A fitted model's guesses for real and hypothetical materials.

With ML-r2SCAN+rVV10 with HSE06 band edges, we obtain for the Pr₂O₂Se(0001)/ZnAl₂Te₄(100) interface (remark: 4f levels left out) an Ev(Pr₂O₂Se) - Ev(ZnAl₂Te₄) of 1.29 eV.
Calculations on the tetragonal ZrO₂(100)/MoO₃(100) interface with ML-r2SCAN+rVV10 with HSE06 band edges yield an Ev(ZrO₂) - Ev(MoO₃) of 2.07 eV.